Estimated by a model fitted to DFT

Compound	Theory	Remark	Interfacial work of separation [J/m²]
YRh₂(111) grown on BaPd(010)	estimated r2SCAN+rVV10	-	1.92
YAg(100) grown on tin(IV) fluoride (001)	estimated r2SCAN+rVV10	this method failed a lab check: work of separation	5.16
I4/mmm Bi2O2Te(101) on Fm-3m LiBr(100)	estimated r2SCAN+rVV10	-	0.32
Pt₃Ge(211) grown on hexagonal niobium nitride (10-11)	estimated r2SCAN+rVV10	-	3.96
AgMg(110)/ditantalum silicide (101) (CuAl2 type) interface	estimated r2SCAN+rVV10	this method has passed no lab check, and failed one on pairs that react	2.35
YZn(110) grown on Nb₃Te(110)	estimated r2SCAN+rVV10	-	3.26
vanadium nitride (100) grown on silver sulfate (111)	estimated r2SCAN+rVV10	this method failed a lab check: work of separation	0.84
hexagonal boron nitride (0001) grown on nickel fluoride (110)	estimated r2SCAN+rVV10	-	0.33
Ti₃Se₄(10-10) grown on chromium monoboride (010)	estimated r2SCAN+rVV10	-	2.39
fcc cobalt(110) grown on cubic lanthanum(110)	estimated r2SCAN+rVV10	-	3.6
scandium monogermanide (010) grown on AgScO₂(0001)	estimated r2SCAN+rVV10	this method failed a lab check: work of separation	1.69
Ru(0001) on Mo2C(110) (ζ-Fe2N structure)	estimated r2SCAN+rVV10	this method has passed no lab check, and failed one on pairs that react	4.56
Fm-3m VN(100) on R-3m PtCoO2(11-20)	estimated r2SCAN+rVV10	-	2.36
LaRu₂(111) grown on zinc(10-10)	estimated r2SCAN+rVV10	-	2.61
cobalt distannide (110) grown on zirconium diboride (10-11)	estimated r2SCAN+rVV10	-	2.23
Ti(0001) on MgGa2O4(001) (spinel structure)	estimated r2SCAN+rVV10	this method failed a lab check: a work of adhesion's change between two substrates	2.59
Zr₂Se(010) grown on magnesium(0001)	estimated r2SCAN+rVV10	-	1.61
CuPd(110)/barium fluoride (111) (fluorite type) interface	estimated r2SCAN+rVV10	this method failed a lab check: a work of adhesion's change between two substrates	0.63
tungsten trioxide (001) grown on calcium oxide (100)	estimated r2SCAN+rVV10	-	0.39
PdHg(110) grown on IGZO(11-20)	estimated r2SCAN+rVV10	this method failed a lab check: work of separation	1.11
PdHg(101) grown on dicobalt boride (101)	estimated r2SCAN+rVV10	-	2.81
Fm-3m Rb2Se(110) on Pnma YScO3(100)	estimated r2SCAN+rVV10	-	0.98
titanium disilicide (010) (Cmcm) grown on thorium mononitride (100)	estimated r2SCAN+rVV10	-	3.58
aluminum(001)/scandium nitride (001) (rock salt type) interface	estimated r2SCAN+rVV10	this method failed its lab check	1.1